Compound & Symmetry & Case & Theory & Remark & Result \\
\hline
S3POSe3 & Cm & interstitial Se, in the growth that favours it most & ML-r²SCAN with HSE06 band edges & further charges may be stable & formation energy with the Fermi level at midgap 0.77 eV \\
N2Co2Zn & Immm, No. 71 & - & ML-DFT-r2SCAN & - & E_form 0.13 eV per atom \\
GaAs/Al0.1875Ga0.8125As0.75Sb0.25 interface (substrate: Al0.125Ga0.875As(001)) & - & - & ML-HSE06 + SOC & this method failed a lab check & conduction band offset ΔE_c (positive if lower in GaAs) 0.19 eV \\
a-Sb-Se-Te (30 at.% Se and 22 at.% Te, balance Sb) & - & - & ML-r²SCAN+D3 & a learned potential made the glass & estimated gap without tail states 1.11 eV \\
Al(001) coating on TiO2-terminated SrTiO3(001) & - & - & ML-r²SCAN+rVV10 & this method failed a lab check & work of separation 1.40 J/m^2 \\
BaCu2Se2 & Pnma & Cl on Se's site, in the growth that favours it most & ML-r²SCAN with HSE06 band edges & further charges may be stable & formation energy with the Fermi level at midgap 1.79 eV \\
TiAl(101) coating on Co-terminated CoSi(111) & - & - & ML-r²SCAN+rVV10 & this method failed a lab check & work of separation 3.70 J/m^2 \\
YP5 (yttrium pentaphosphide) & P21/m, No. 11 & Li interstitial & ML-r²SCAN with HSE06 band edges & further charges may be stable & (+1/0) level relative to the valence band maximum 0.66 eV \\